Properties predicted by machine learning for possibly hypothetical materials (not first-principles results):

[ML-r²SCAN+rVV10] orthorhombic GeSe(001)/α-Zn2SiO4(11-20) interface (remark: this method failed a lab check): work of separation W_sep = 0.68 J/m2